Rough figures, taken from calculations and perturbed at random.

Approximate r2SCAN | a pair made of nitrogen on the oxygen site and boron on the magnesium site in rock-salt magnesium oxide | metastable charge-state transition level (0/+) referenced to the VBM | 0.4 eV
This section concerns a pair made of oxygen on the carbon site and oxygen on the carbon site in 4H-silicon carbide (P63mc), whose metastable charge-state transition level (2+/3+) referenced to the VBM in approximate HSE06 is about 0.5 eV.
The approximate r2SCAN value of the metastable charge-state transition level (-/0) referenced to the VBM for a pair made of the hydrogen interstitial and scandium on the aluminum site in wurtzite aluminum nitride (P63mc) is 1.11 eV.
Here the metastable charge-state transition level (3-/2-) referenced to the VBM for a pair made of oxygen on the nitrogen site and germanium on the silicon site in β-silicon nitride (remark: the host may rearrange around Ge_Si–O_N(-3); some electrons of Ge_Si–O_N(-3) may be the host's own) is given by approximate HSE06 as about 5.14 eV.
Modelling a pair made of the hydrogen interstitial and silicon on the lanthanum site in hexagonal lanthanum oxide with approximate HSE06, one finds that the metastable charge-state transition level (0/+) referenced to the VBM is about 2.44 eV.
For reference, the approximate HSE06 metastable charge-state transition level (+/2+) referenced to the VBM for Sb on Si's site next to interstitial H in zinc-blende SiGe (F-43m, an ordered alloy) (remark: Sb_Si–H_i can rearrange into a lower defect) is about -0.48 eV.
Method: approximate r2SCAN; property: metastable charge-state transition level (+/2+) referenced to the VBM; structure: a pair made of the hydrogen interstitial and a vacancy on the antimony sublattice in zinc-blende gallium antimonide (F-43m) (remark: v_Sb–H_i can rearrange into a lower defect); value: 0.22 eV.
Within the approximate r2SCAN approximation, the metastable charge-state transition level (3-/2-) referenced to the VBM for a pair made of a vacancy on the gallium sublattice and calcium on the gallium site in wurtzite gallium nitride (P63mc) (remark: Ca_Ga–v_Ga can rearrange into a lower defect) takes the value about 1.6 eV.
The approximate HSE06 prediction for the metastable charge-state transition level (-/0) referenced to the VBM of a pair made of the oxygen self-interstitial and yttrium on the lanthanum site in hexagonal lanthanum oxide (P-3m1) is about 3.11 eV.
Estimated metastable charge-state transition level (4-/3-) referenced to the VBM for Ge on La's site next to N on O's site in hexagonal La2O3 (P-3m1) (remark: some electrons of Ge_La–N_O(-4) may be the host's own) (approximate HSE06): about 4.93 eV.
Turning to a pair made of nitrogen on the oxygen site and gallium on the tin site in cassiterite (tin dioxide) (remark: Ga_Sn–N_O(+3) has rearranged away from the named sites), the approximate HSE06 metastable charge-state transition level (2+/3+) referenced to the VBM amounts to 2.63 eV.
Note on F on O's site next to F on O's site in cubic Y2O3 (Ia-3): metastable charge-state transition level (+/2+) referenced to the VBM with approximate HSE06 is about 5.21 eV.
The table lists the approximate r2SCAN metastable charge-state transition level (+/2+) referenced to the VBM for a pair made of titanium on the silicon site and a silicon antisite on the carbon site in 4H-silicon carbide as -0.3 eV.
According to approximate r2SCAN, the metastable charge-state transition level (0/+) referenced to the VBM for interstitial H in zinc-blende ZnSe (F-43m) equals about 1.83 eV.
This section concerns a pair made of oxygen on the nitrogen site and oxygen on the nitrogen site in beta-silicon nitride, whose metastable charge-state transition level (0/+) referenced to the VBM in approximate HSE06 is 2.25 eV.
The value we adopt for the approximate r2SCAN metastable charge-state transition level (0/+) referenced to the VBM of a pair made of the hydrogen interstitial and the hydrogen interstitial in α-beryllium oxide is 1.77 eV.
For a pair made of tantalum on the hafnium site and fluorine on the oxygen site in ordered Hf0.5Zr0.5O2 (Pc, an ordered alloy), the metastable charge-state transition level (3-/2-) referenced to the VBM at the approximate PBE0 level of theory is 5.8 eV.
For a system consisting of silicon on the scandium site in cubic scandium oxide (Ia-3), the approximate r2SCAN metastable charge-state transition level (-/0) referenced to the VBM is 4.5 eV.
